Estimated by a model fitted to DFT

ML-HSE06 predicts that a complex of Be replacing a Si atom and Mo substituting for C in 4H-SiC has a binding energy (Fermi level at the valence band's top) of 2.51 eV. ML-HSE06 gives Ga on O's site next to Sn on Si's site in α-quartz SiO2 a pair binding energy at total charge -1 of 1.14 eV. ML-predicted HSE06 gives interstitial Cu beside B in place of one Hf atom in monoclinic HfO2 a binding energy with pair and constituents neutral of 5.68 eV. surrogate HSE06 gives the Bi_Si-Pd_Si complex in silicon (remark: shallow levels aren't counted) a +1/0 level, VBM-referenced of 0.5 eV. ML-HSE06 predicts that F on O's site next to Se on O's site in periclase (MgO) has a pair binding energy at total charge +3 of -0.51 eV. ML-estimated HSE06 gives the As_Al-N_O pair in α-Al2O3 a fixed-charge binding energy for As_Al(+2) + N_O(0) → As_Al–N_O(+2) of 0.6 eV. ML-predicted HSE06 predicts that Be on In's site next to Zn on In's site in bixbyite In2O3 has a reaction energy gain for Be_In(+1) + Zn_In(-1) → Be_In–Zn_In(0) of 1.05 eV. surrogate HSE06 gives Sc substituting for C paired with Al at a site normally held by C at nearest-neighbour distance in diamond an association energy for Al_C(0) + Sc_C(+1) → Al_C–Sc_C(+1) of 4.09 eV. estimated HSE06 predicts that the Si_Ga-Cu_i pair in β-Ga2O3 (remark: shallow levels aren't counted) has a ε(+2/0) referenced to the valence band edge of 3.7 eV. estimated HSE06 predicts that the Lu_Ge-Sn_Ge pair in quartz-type GeO2 has a binding energy (attraction positive) for Lu_Ge(+2) + Sn_Ge(0) → Lu_Ge–Sn_Ge(+2) of 0.34 eV. estimated HSE06 gives a single P atom replacing Zr paired with the Ti-on-Hf substitution at nearest-neighbour distance in Hf0.5Zr0.5O2 in hafnia's polar orthorhombic form, with Hf and Zr in alternate (001) planes (remark: shallow levels aren't counted) a transition level above valence band (+2/+1) of 0.56 eV. surrogate HSE06 gives S on the O site paired with a Sc atom occupying a La site in hexagonal La2O3 an energy gain upon S_O(0) + Sc_La(-1) → S_O–Sc_La(-1) of 0.63 eV. estimated HSE06 gives the first-neighbour pair formed by the Ga vacancy and interstitial F in zinc-blende GaP (remark: shallow levels aren't counted) a distance of the +1/0 level below the conduction band of 1.95 eV. estimated HSE06 predicts that diffusing Ni interstitials with charge +2 in zinc-blende GaAs has a diffusion barrier of 0.65 eV. surrogate HSE06 predicts that magnesium at an indium site paired with rhenium on the indium site in CuAu-type InGaAs2 (an ordered alloy) has a binding energy with pair and constituents neutral of 0.82 eV. ML-estimated HSE06 gives interstitial Co beside Ta on the Zr site in monoclinic ZrO2 (remark: shallow levels aren't counted) a +3/+2 thermodynamic level below the CBM of 2.79 eV. ML-estimated HSE06 gives a complex of W substituting for Si and Y in place of one Hf atom in hafnon, HfSiO4 a binding energy, neutral complex from neutral partners of 4.31 eV. ML-r2SCAN predicts that diffusing Mn interstitials [0] in zinc-blende ZnTe has a migration barrier of 0.46 eV. estimated HSE06 gives C at a site normally held by N with the Fe_i defect as its nearest neighbour in α-GaN (remark: shallow levels aren't counted) a transition level below conduction band (+3/+2) of 2.99 eV. ML-HSE06 predicts that a complex of manganese in place of one yttrium atom and a tungsten atom occupying an yttrium site in C-type Y2O3 has a pair binding energy for a Fermi level at the conduction band's bottom of 0.05 eV. surrogate HSE06 gives P on O's site next to S on O's site in cubic Sc2O3 in Ia-3 (remark: shallow levels aren't counted) a transition level above valence band (+7/+5) of 1.15 eV. ML-r2SCAN gives P substituting O and migrating via a O vacancy in charge state +1 in TiO2 (rutile) a long-range migration barrier of 1.69 eV. ML-r2SCAN gives Ge migration by the interstitial mechanism in LiTaO3 in R3c (rhombohedral, charge -2) a rate-limiting migration barrier of 0.93 eV. ML-estimated HSE06 predicts that a complex of Fe at an Al site and a Sc_Al substitution in wurtzite AlN in P63mc has a binding energy (positive if they attract) (Fe_Al(0) + Sc_Al(0) → Fe_Al–Sc_Al(0)) of 0.05 eV.